Estimates, from a fitted model

Each compound, then its ML-estimated Young modulus [gigapascals]
rhombohedral intermetallic Ta0.9Fe0.1 (R-3m) = 215
Mo5GeB2 = 361
GeSrZn = 84
Zr4AlN3 = 272
Ta0.11V0.89C = 466
cubic niobium arsenide (Nb3As7) (Im-3m) = 220
Y6Ge2Ru = 94
CsGeSm3O7 = 123
GdSi2H7SO8 = 58
Er3GaN = 168
Hf5Ge3.9Si0.1 = 207
Zr0.52C1.48O4 = 50
Hf5Si3 = 238
aluminum cobalt nitride (AlCo3N) = 255
lanthanum germanide (LaGe4) = 94
Ta4GeBi2 = 138
Ti0.6V0.4C = 475
erbium calcium germanide (Er3.7Ca1.3Ge4) = 115
Mn5GeB2 = 253
PrInSi = 108
intermetallic In0.4Sn0.4Co6.32W0.88 = 215
H12C4BrF2 = 12.9
zirconium chromium silicide (Zr2Cr5Si7) = 269
CoP1.4As1.6 = 248